Estimated by a model fitted to DFT

{"compound": "orthorhombic FeAl₃Si₂(001) deposited on monoclinic Co₂Al₉(001)", "method": "estimated r2SCAN+rVV10", "ideal work of separation [J m-2]": 3.2}
{"compound": "orthorhombic TaNi₃(010) deposited on tetragonal TaMoN(001)", "method": "estimated r2SCAN+rVV10", "ideal work of separation [J m-2]": 3.6}
{"compound": "hexagonal Dy(101̄0) deposited on α-Co₂Si(101)", "method": "estimated r2SCAN+rVV10", "ideal work of separation [J m-2]": 3.9}
{"compound": "L12 ScRh₃(110) deposited on monoclinic Sr₂B₂O₅(001)", "method": "estimated r2SCAN+rVV10", "remark": "this method failed a lab check: work of separation", "ideal work of separation [J m-2]": 1.6}
{"compound": "tetragonal Fe₂B(211) deposited on orthorhombic TiSi(110)", "method": "estimated r2SCAN+rVV10", "ideal work of separation [J m-2]": 3.4}
{"compound": "tetragonal SnO(001) deposited on orthorhombic Bi₂SiO₅(100)", "method": "estimated r2SCAN+rVV10", "ideal work of separation [J m-2]": 0.5}
{"compound": "P6322 Ni3N(0001) on Fm-3m MgSe(100)", "method": "estimated r2SCAN+rVV10", "remark": "this method failed a lab check: work of separation", "ideal work of separation [J m-2]": 1.6}
{"compound": "orthorhombic ScAlO₃(001) deposited on tetragonal GeO₂(100)", "method": "estimated r2SCAN+rVV10", "ideal work of separation [J m-2]": 2.3}
{"compound": "hexagonal ScB₂(101̄1) deposited on trigonal SrGeTeO₆(0001)", "method": "estimated r2SCAN+rVV10", "remark": "this method failed a lab check: work of separation", "ideal work of separation [J m-2]": 0.7}
{"compound": "tetragonal Ti₅Se₄(100) deposited on rhombohedral AlF₃(011̄2)", "method": "estimated r2SCAN+rVV10", "remark": "this method failed a lab check: work of separation", "ideal work of separation [J m-2]": 0.6}
{"compound": "Ca(111)/TiSi₂(010) (C54 structure) interface", "method": "estimated r2SCAN+rVV10", "remark": "this method has passed no lab check, and failed one on pairs that react", "ideal work of separation [J m-2]": 2}
{"compound": "cubic HfRu(111) deposited on H-phase Ti₂AlN(0001)", "method": "estimated r2SCAN+rVV10", "ideal work of separation [J m-2]": 4.9}